Surrogate-model predictions for materials that may not exist (not simulated directly):

Compound & Space group & Method & Vibrational contribution to the free energy at 50 K [meV atom⁻¹] \\
\hline
Ba2N2S & C2/c & ML-r2SCAN meta-GGA & 47.4 \\
Ta3Co20B6 & Fm-3m & ML-r2SCAN meta-GGA & 52.0 \\